Machine-learning estimates, not calculations

formula  symmetry  system  functional  result
α-Al2O3  R-3c  nearest-neighbor pair of a Zr_Al substitution and a Be_Al substitution  surrogate HSE06  energy released by the reaction Be_Al(+1) + Zr_Al(+1) → Be_Al–Zr_Al(+2) 0.06 eV
beta-SiC  -  complex of a beryllium atom at an interstitial site and a Cr_i interstitial  ML-predicted HSE06  binding energy associated with Be_i(0) + Cr_i(0) → Be_i–Cr_i(0) 1.23 eV
HfO2  Pca21  interstitial H atom paired with substitutional K on the Hf site at nearest-neighbour distance  ML-HSE06  neutral complex dissociation energy 5.04 eV